Machine-learning estimates, not calculations

estimated HSE06 gives a single Si atom replacing Ga immediately neighbouring Y on the Ga sublattice in β-Ga2O3 a binding energy (positive if they attract) (between neutral defects) of 0.1 eV. estimated HSE06 predicts that a nearest-neighbor pair of Be in place of one Sc atom and Be in place of one Sc atom in cubic Sc2O3 [Ia-3] has a binding energy (positive if they attract) (Be_Sc(-1) + Be_Sc(-1) → Be_Sc–Be_Sc(-2)) of 0.05 eV.